The following values are all machine-learning estimates of the named functional's results, rather than calculations or measurements. Some random noise has been added.

The ML-predicted HSE06 data give the binding energy (cost of moving the two defects far apart, all species neutral) for an interstitial Ag atom in the first coordination shell of the Na interstitial in anatase TiO2 as 0.5 eV.
Question: For vanadium substituting for In paired with substitutional Cr on the In site at nearest-neighbour distance in In0.5Ga0.5As, with In and Ga in alternate (001) planes (the real alloy is mostly random), what is the neutral-pair binding energy (positive when the pair is more stable than its separate neutral parts) in ML-predicted HSE06? Answer: 0.24 eV.
Note on substitutional Pd on the Sr site as a nearest neighbour of the Sr monovacancy in tetragonal SrTiO3: defect-pair binding energy (all species neutral, positive for attraction) with ML-predicted HSE06 is about 1.4 eV.
The ML-predicted HSE06 pair binding strength (energy by which the neutral pair lies below its separate neutral constituents) for substitutional Cu on the Si site and the Mn interstitial side by side in SiC (P63mc) is 4.2 eV.
Method: ML-predicted HSE06; property: binding energy; structure: a complex of the C_Si substitutional defect and one Se atom in place of a host O atom at nearest-neighbour separation in Si2N2O (remark: all defects neutral); value: 2.26 eV.
Property: pair stabilization energy (energy saved by combining two neutral defects into a neutral complex); system: rhombohedral LaAlO3 containing an extra Co atom between lattice sites and Ni at an interstitial site as nearest neighbours; ML-predicted HSE06 value: about 0.9 eV.
Estimated pairwise binding energy for a defect pair in diamond with a substitutional Te atom next to Cu on the C sublattice (remark: all defects neutral) (ML-predicted HSE06): 4.55 eV.
For the 1NN complex of an extra Au atom between lattice sites with a single Te vacancy in zinc-blende ZnTe, we find the ML-predicted HSE06 pair binding energy (energy of the isolated neutral defects minus that of the neutral pair) to be 2.9 eV.
